Predictions of a model fitted to DFT (not first-principles results).

With ML-r2SCAN, we obtain for Ca5 Cu1 O6 in #12 a shear modulus μ of 68 GPa.